Calculated results with some random noise added

Within approximate HSE06 hybrid DFT, a magnesium–yttrium defect pair (Mg(Ti)–Y(Ti)) in anatase (titanium dioxide) is found to have an Eb for Fermi level at the conduction band minimum (energy cost of separating the pair) of -0.26 eV.